Machine-learning estimates, not calculations

baddeleyite-type HfO2, complex of calcium replacing a hafnium atom and a phosphorus atom occupying a hafnium site by ML-HSE06 -> stabilization energy of the pair in Ca_Hf(0) + P_Hf(+1) + h⁺ → Ca_Hf–P_Hf(+2) 1.17 eV
SiC (F-43m), S_C with a neighbouring V_C [0], 3C by ML-predicted HSE06 -> activation energy for migration 4.26 eV
monoclinic ZrO2, single Cl interstitial adjacent to Cu at an interstitial site by ML-estimated HSE06 -> binding energy (positive if they attract) (Cl_i(-1) + Cu_i(-1) → Cl_i–Cu_i(-2)) 0.41 eV
Al2O3, Lu interstitial carrying total charge +1, corundum by estimated r2SCAN -> migration energy 2.35 eV